Machine-learning estimates, not calculations

When interstitial C next to interstitial Fe in diamond cubic Si in Fd-3m is calculated with ML-estimated HSE (remark: shallow levels aren't counted), the (+/0) donor level below the conduction band is 0.81 eV.